Machine-learning estimates, not calculations

ML-estimated r2SCAN+rVV10 run on cubic MgAg (110)/trigonal SiTe2 (0001) interface finished: ideal work of separation = 1.29 J m⁻²
ML-estimated r2SCAN+rVV10 run on I4/mmm In(110) on Fm-3m CeO2(111) (remark: this method failed a lab check: work of separation) finished: ideal work of separation = 0.87 J m⁻²